| Formula | Method | Remark | Density [g/cc] |
|---|---|---|---|
| melt-quenched amorphous B0.55Sr0.23Ti0.22OxNy (N/(N+O) = 0.17) | ML-r2SCAN+rVV10 | a learned potential made the glass | 3.25 |
| melt-quenched amorphous SnO2-HfO2-WO3-SiO2 (21 mol% HfO2, 9 mol% WO3 and 5 mol% SiO2, balance SnO2) | ML-r2SCAN+rVV10 | a learned potential made the glass | 6.93 |
| amorphous Sb32Ag24Se44 | ML-r2SCAN+rVV10 | a learned potential made the glass | 6.29 |
| a-B7Fe75Nb15Si3 | ML-r²SCAN | a learned potential made the glass | 7.69 |
| amorphous Co73B13W14 | ML-r²SCAN | a learned potential made the glass | 10.77 |
| melt-quenched amorphous In0.7Zn0.25Sn0.05O1.4 | ML-r2SCAN+rVV10 | a learned potential made the glass | 6.64 |
| a-B30Fe61Mo9 | ML-r²SCAN | a learned potential made the glass | 7.47 |
| melt-quenched amorphous Si0.68Ca0.32OxNy (N/(N+O) = 0.17) | ML-r2SCAN+rVV10 | a learned potential made the glass | 2.72 |
| amorphous Sb25As10Si15Se50 | ML-r2SCAN+rVV10 | a learned potential made the glass | 4.45 |
| melt-quenched amorphous POxNy (N/(N+O) = 0.42) | ML-r2SCAN+rVV10 | a learned potential made the glass | 2.80 |
| melt-quenched amorphous As24Se63Si13 | ML-r2SCAN+rVV10 | a learned potential made the glass | 3.92 |
| melt-quenched amorphous As68Se32 | ML-r2SCAN+rVV10 | a learned potential made the glass | 4.57 |
| a-Ga79Sb21 | ML-r2SCAN+rVV10 | a learned potential made the glass | 5.78 |
| melt-quenched amorphous P2O5/Al2O3-doped SiO2 (19.3 mol% P2O5 and 5 mol% Al2O3) | ML-r2SCAN+rVV10 | a learned potential made the glass | 2.32 |
| amorphous Hf80Mg16Al4 oxide | ML-r2SCAN+rVV10 | a learned potential made the glass | 8.64 |
| melt-quenched amorphous Hf0.72Lu0.28OxNy (N/(N+O) = 0.5) | ML-r2SCAN+rVV10 | a learned potential made the glass | 9.96 |
| amorphous Ti46Ca24Mg22W8 | ML-r²SCAN | a learned potential made the glass | 3.49 |
| a-Ni91Zr9 | ML-r²SCAN | a learned potential made the glass | 8.82 |
| melt-quenched amorphous In2O3-doped SiO2 (19.8 mol% In2O3) | ML-r2SCAN+rVV10 | a learned potential made the glass | 3.63 |
| melt-quenched amorphous Ga27Se24Te49 | ML-r2SCAN+rVV10 | a learned potential made the glass | 5.20 |
| amorphous K42Ni36B22 oxynitride with 22% N | ML-r2SCAN+rVV10 | a learned potential made the glass | 3.28 |
| melt-quenched amorphous Sc2O3-doped HfO2 (22.7 mol% Sc2O3) | ML-r2SCAN+rVV10 | a learned potential made the glass | 7.66 |
| melt-quenched amorphous Si0.37Y0.35Zr0.28OxNy (N/(N+O) = 0.36) | ML-r2SCAN+rVV10 | a learned potential made the glass | 4.52 |
| melt-quenched amorphous Al0.62Si0.38OxNy (N/(N+O) = 0.18) | ML-r2SCAN+rVV10 | a learned potential made the glass | 2.91 |
| amorphous Ca25Sb14Te31Se30 | ML-r2SCAN+rVV10 | a learned potential made the glass | 4.82 |
| melt-quenched amorphous TeO2-PbO-Bi2O3-HfO2 (33.9 mol% PbO, 18.1 mol% HfO2 and 13 mol% Bi2O3, balance TeO2) | ML-r2SCAN+rVV10 | a learned potential made the glass | 7.48 |
| melt-quenched amorphous Al33S35Si32 | ML-r2SCAN+rVV10 | a learned potential made the glass | 2.68 |
| a-Ca35Ti42Zr23 | ML-r²SCAN | a learned potential made the glass | 3.31 |
| melt-quenched amorphous SiO2-K2O-Na2O (20.4 mol% K2O and 7 mol% Na2O, balance SiO2) | ML-r2SCAN+rVV10 | a learned potential made the glass | 2.30 |
| melt-quenched amorphous Y2O3-doped TiO2 (22 mol% Y2O3) | ML-r2SCAN+rVV10 | a learned potential made the glass | 4.47 |
| a-Si7Ta16Ti6Zr71 | ML-r²SCAN | a learned potential made the glass | 7.65 |
| melt-quenched amorphous P15Se85 | ML-r2SCAN+rVV10 | a learned potential made the glass | 3.96 |